Surrogate-model predictions for materials that may not exist (not simulated directly):

Task: estimate the ML-r2SCAN with HSE06 band edges result for nitrogen substituting for oxygen (N_O) in rhombohedral CuCo2O3 [R3m, No. 160] (remark: further charges may be stable).
Answer: trap level E_t − E_v (-1/0) 0.90 eV

Task: estimate the ML-HSE06 result for trigonal TlInSe [P31m, No. 157].
Answer: predicted electronic band gap 0.00 eV

Q: What does ML-HSE06 give for tetragonal Ba3Sn2P4 [P4bm, No. 100]?
A: The high-frequency dielectric constant is 8.8.

Q: What does ML-HSE06 give for carbon substituting for nitrogen (C_N) in monoclinic Sr2VN3 [C2/c, No. 15] (remark: further charges may be stable)?
A: The trap level E_t − E_v (-1/0) is 0.96 eV.

Task: estimate the ML-r2SCAN result for trigonal Mn(CH)2·H2C [P31c, No. 159].
Answer: high-frequency dielectric constant 3.55

Task: estimate the ML-r2SCAN result for orthorhombic NaMg3Nb2Al3O11 [Pca2_1, No. 29].
Answer: ΔE_f -2.96 eV/atom

Task: estimate the ML-r2SCAN+rVV10 result for a P3_121 AlPO4(0001)/Fm-3m RbCl(100) stack (remark: this method failed a lab check).
Answer: work of separation 0.90 J/m2

Task: estimate the ML-r2SCAN with HSE06 band edges result for the HfRh/InGaP2(001) contact (remark: this method failed a lab check).
Answer: electron injection barrier 0.69 eV

Task: estimate the ML-r2SCAN result for the Be4B/diamond(001) contact.
Answer: specific interfacial energy 3.51 J/m2

Q: What does ML-r2SCAN give for GaSn5O3 [P21]?
A: The bulk modulus is 46.1 GPa.

Task: estimate the ML-r2SCAN result for Pr2Ni17 [P2/m].
Answer: ΔE_f -0.11 eV/atom

Task: estimate the ML-r2SCAN result for a neutral Ca vacancy in Ti4Ca3N [R-3m] (Ca-rich).
Answer: defect formation energy 1.32 eV

Q: What does ML-r2SCAN+rVV10 give for monoclinic K3Rb9V3CoBr24 [P2_1/m, No. 11]?
A: The effective hole mass is 19.8 m_0.

Task: estimate the ML-HSE06 result for sulfur on the fluorine site (S_F) in orthorhombic CdAuSF [Cmme, No. 67] (remark: further charges may be stable).
Answer: trap level E_t − E_v (-1/0) 0.12 eV

Task: estimate the ML-r2SCAN result for a (101)-oriented surface of tetragonal Co2Zr [I4/mmm, No. 139].
Answer: γ_surf 2.26 J/m2

Task: estimate the ML-r2SCAN+rVV10 result for Hf–Ge–Se glass (21 at.% Hf, 43 at.% Ge and 36 at.% Se) (remark: a learned potential made the glass).
Answer: formation energy E_f -0.52 eV/atom